Estimates for ideal, clean interfaces

surrogate r2SCAN+rVV10 predicts that the PtSe$_2$ (0001)/Cs$_2$SnCl$_6$ (111) interface (remark: this method failed a lab check: work of separation) has an interface separation energy of 0.3 J m⁻². surrogate r2SCAN+rVV10 predicts that the Ta$_2$Ni (110)/YPd$_3$ (110) interface has an interface separation energy of 4.71 J m⁻². surrogate r2SCAN+rVV10 predicts that I4/mcm Co2B(101) on P63/mmc Ti(0001) has an interface separation energy of 5.76 J m⁻². surrogate r2SCAN+rVV10 predicts that the In (001)/Bi$_3$Se$_4$ (0001) interface has an interface separation energy of 0.37 J m⁻². surrogate r2SCAN+rVV10 predicts that the YIr$_2$ (100)/MnAs (10$\bar{1}$0) interface has an interface separation energy of 2.82 J m⁻². surrogate r2SCAN+rVV10 gives the Zn (10$\bar{1}$0)/BaBr$_2$ (101) interface (remark: this method failed a lab check: work of separation) an interface separation energy of 0.28 J m⁻². surrogate r2SCAN+rVV10 predicts that P63mc MoN(10-10) on P6/mmm LaZn5(10-10) has an interface separation energy of 3.15 J m⁻². surrogate r2SCAN+rVV10 predicts that the ZrN (100)/TaMoN (001) interface has an interface separation energy of 1.57 J m⁻². surrogate r2SCAN+rVV10 predicts that the TmAu (110)/NbAu$_2$ (10$\bar{1}$0) interface has an interface separation energy of 3.38 J m⁻². surrogate r2SCAN+rVV10 predicts that the BaSe$_3$ (100)/cubic CdSe (111)A interface has an interface separation energy of 0.85 J m⁻². surrogate r2SCAN+rVV10 predicts that P4/mbm KAlF4(001) on P63mc CuI(11-20) has an interface separation energy of 0.2 J m⁻². surrogate r2SCAN+rVV10 gives the NiB (010)/Sr$_3$P$_4$ (100) interface (remark: this method failed a lab check: work of separation) an interface separation energy of 1.78 J m⁻². surrogate r2SCAN+rVV10 predicts that the CaHBr (001)/SiO$_2$ (001) [P4$_3$2$_1$2] interface has an interface separation energy of 0.61 J m⁻². surrogate r2SCAN+rVV10 predicts that Pb (001) deposited on TiSi-terminated Ti$_5$Si$_3$ (10$\bar{1}$1) (remark: this method has passed no lab check, and failed one on pairs that react) has a work of interfacial separation per unit area of 1.69 J m⁻². surrogate r2SCAN+rVV10 predicts that the Cr$_5$B$_3$ (001)/PrPt$_2$ (110) interface has an interface separation energy of 4.18 J m⁻². surrogate r2SCAN+rVV10 predicts that the Al (110)/CaHI (001) interface (remark: this method failed a lab check: work of separation) has an interface separation energy of 0.24 J m⁻². surrogate r2SCAN+rVV10 predicts that the YPd$_3$ (110)/Sc$_3$InN (100) interface has an interface separation energy of 3.24 J m⁻². surrogate r2SCAN+rVV10 predicts that the Y$_2$C$_3$ (100)/NdS (100) interface has an interface separation energy of 1.29 J m⁻². surrogate r2SCAN+rVV10 gives the CrB$_4$ (101)/CoSi$_2$ (110) interface an interface separation energy of 3.37 J m⁻². surrogate r2SCAN+rVV10 gives the NbC (100)/ThS$_2$ (100) interface (remark: this method failed a lab check: work of separation) an interface separation energy of 0.86 J m⁻². surrogate r2SCAN+rVV10 predicts that the Cs$_2$SnCl$_6$ (100)/ZnSiN$_2$ (010) interface has an interface separation energy of 0.29 J m⁻². surrogate r2SCAN+rVV10 predicts that the TaS$_2$ (0001)/Mg (0001) interface has an interface separation energy of 1.53 J m⁻². surrogate r2SCAN+rVV10 predicts that the SnSe$_2$ (0001)/In$_2$Si$_2$O$_7$ (110) interface has an interface separation energy of 0.38 J m⁻². surrogate r2SCAN+rVV10 predicts that the tetragonal YSi$_2$ (103)/PrHg (110) interface has an interface separation energy of 1.72 J m⁻².